Machine-learning estimates, not calculations

| formula | theory | remark | work per unit area to separate the interface into two free surfaces [J m-2] |
|---|---|---|---|
| Fm-3m Cu(110) on Cmcm FeAl6(001) | ML-predicted r²SCAN+rVV10 | - | 3.22 |
| Fd-3m silicon(110) covered by P42/mnm manganese(II) fluoride (100) | ML-predicted r²SCAN+rVV10 | - | 1.36 |
| Fm-3m rubidium hexachloroplatinate (110) covered by F-43m indium phosphide (110) | ML-predicted r²SCAN+rVV10 | - | 0.29 |
| Pnma germanium selenide (100) covered by R-3m bismuth telluride (0001) | ML-predicted r²SCAN+rVV10 | - | 0.31 |
| Fm-3m LaSb(100) on F-43m InSb(100) | ML-predicted r²SCAN+rVV10 | this method failed a lab check: work of separation | 0.96 |
| Fm-3m sodium iodide (110) covered by I41/amd tin(101) | ML-predicted r²SCAN+rVV10 | this method failed a lab check: work of separation | 0.29 |
| I4/mmm HfH2(101) on Fm-3m NiSi2(111) | ML-predicted r²SCAN+rVV10 | - | 2.36 |
| P21/c hafnium oxide (10-1) covered by Fm-3m praseodymium dihydride (111) | ML-predicted r²SCAN+rVV10 | this method failed a lab check: work of separation | 1.4 |